Machine-learning estimates, not calculations

hexagonal Pm (0001)/orthorhombic BeO2H2 (001) stack; surrogate r²SCAN+rVV10 (remark: this method failed a lab check: work of separation); work of separation 0.88 J/m²
Rh(001) on Bi2O3(−101) (bismite structure); surrogate r²SCAN+rVV10 (remark: this method failed a lab check: a work of adhesion's change between two substrates); work of separation 1.48 J/m²